crystal, space group, system, theory, median heat-carrier speed [km s⁻¹]
trigonal LaPdSbO6, No. 163, at 300 K, ML-r2SCAN, 2.62
monoclinic Tl3PdCl9, No. 8, at 300 K, ML-r2SCAN+rVV10, 1.174
rhombohedral hafnium nitride bromide (HfNBr), No. 166, at 300 K, ML-r2SCAN+rVV10, 2.39
rhombohedral CsMg2(BO3)Br2, No. 155, at 300 K, ML-r2SCAN, 2.06
Ba2Sr2Cu3HgO8, P4/mmm, at 300 K, ML-r2SCAN, 2.35
rhombohedral gallium orthotantalate (GaTaO4), No. 146, at 300 K, ML-r2SCAN, 2.73
monoclinic BeZn2Se3, No. 9, at 300 K, ML-r2SCAN, 2.48
SrHf(AsO4)2, I-4m2, at 300 K, ML-r2SCAN, 3.02
orthorhombic BeGe2P2, No. 16, at 300 K, ML-r2SCAN, 3.40
monoclinic LiAc2MoO6, No. 14, at 300 K, ML-r2SCAN+U, 2.28
rhombohedral KSr4Sb3O12, No. 146, at 300 K, ML-r2SCAN, 2.64
double perovskite Sr2CaUO6, -, at 300 K, ML-r2SCAN, 2.69
tetragonal AgCuMgSnS4, No. 82, at 300 K, ML-r2SCAN, 1.97
Ti5V2O12, C2, at 300 K, ML-r2SCAN+U, 4.10
rhombohedral GaCr(YO3)2, No. 148, at 300 K, ML-r2SCAN+U, 3.41
Cs2PdF6, P63mc, at 300 K, ML-r2SCAN, 1.38
Zn(OH)Br, P21/m, at 300 K, ML-r2SCAN, 1.75
NaInRh4O8, F-43m, at 300 K, ML-r2SCAN, 2.85
Bi2MgZrO6, P21/c, at 300 K, ML-r2SCAN+U, 2.30
monoclinic Ag2In2Se3O, No. 5, at 300 K, ML-r2SCAN, 1.220
trigonal Ca12Sb3AsN4, No. 143, at 300 K, ML-r2SCAN+rVV10, 2.73
InBS2, R-3m, at 300 K, ML-r2SCAN, 1.49
monoclinic Cu6As10O29, No. 9, at 300 K, ML-r2SCAN, 2.63
monoclinic Mg3MnTe4, No. 13, at 300 K, ML-r2SCAN, 2.18
cubic Ba6ZrO8, No. 225, at 300 K, ML-r2SCAN, 2.32
Sr3AsSb, P21/c, at 300 K, ML-r2SCAN+rVV10, 1.78
orthorhombic BaMnOSe, No. 36, at 300 K, ML-r2SCAN, 1.90
monoclinic Ti(SbO4)F, No. 15, at 300 K, ML-r2SCAN, 3.46
orthorhombic MnScTiO5, No. 19, at 300 K, ML-r2SCAN, 3.53
monoclinic Ti2O(PO4)2, No. 12, at 300 K, ML-r2SCAN, 3.58
monoclinic Li2Ga2Te3Se, No. 5, at 300 K, ML-r2SCAN+rVV10, 1.72
tetragonal AlZrSbO6, No. 102, at 300 K, ML-r2SCAN, 3.96